{"formula": "Ba0.8Ac0.2O1.1/4H-SiC stack", "xc": "ML-r2SCAN with hybrid band edges", "remark": "a learned potential made the glass; this method failed a lab check", "conduction band offset (CBO, Ba0.8Ac0.2O1.1 relative to 4H-SiC) [eV]": -0.51}
{"formula": "AlNdO3/InAs stack", "xc": "ML-r2SCAN with hybrid band edges", "remark": "a learned potential made the glass; this method failed a lab check; 4f levels left out", "conduction band offset (CBO, AlNdO3 relative to InAs) [eV]": 3.46}
{"formula": "Al0.8Y0.2O1.5/MoS2 monolayer stack", "xc": "ML-r2SCAN with hybrid band edges", "remark": "a learned potential made the glass; this method failed a lab check", "conduction band offset (CBO, Al0.8Y0.2O1.5 relative to MoS2) [eV]": 2.58}
{"formula": "Y0.8Nd0.2O0.91N0.39/GaN stack", "xc": "ML-r2SCAN with hybrid band edges", "remark": "a learned potential made the glass; this method failed a lab check; 4f levels left out", "conduction band offset (CBO, Y0.8Nd0.2O0.91N0.39 relative to GaN) [eV]": 0.74}
{"formula": "amorphous Al0.8Ga0.2O1.5 on GaN", "xc": "ML-r2SCAN with hybrid band edges", "remark": "a learned potential made the glass; this method failed a lab check", "conduction band offset (CBO, Al0.8Ga0.2O1.5 relative to GaN) [eV]": 1.98}
{"formula": "ZnO0.73N0.18/SiGe stack", "xc": "ML-r2SCAN with hybrid band edges", "remark": "a learned potential made the glass; this method failed a lab check", "conduction band offset (CBO, Zn1O0.73N0.18 relative to SiGe) [eV]": -0.52}
{"formula": "Hf0.6Y0.4O1.54N0.17/GaN stack", "xc": "ML-r2SCAN with hybrid band edges", "remark": "a learned potential made the glass; this method failed a lab check", "conduction band offset (CBO, Hf0.6Y0.4O1.54N0.17 relative to GaN) [eV]": 1.55}
{"formula": "Ga2O3/InSb stack", "xc": "ML-r2SCAN with hybrid band edges", "remark": "a learned potential made the glass; this method failed a lab check", "conduction band offset (CBO, Ga2O3 relative to InSb) [eV]": 1.04}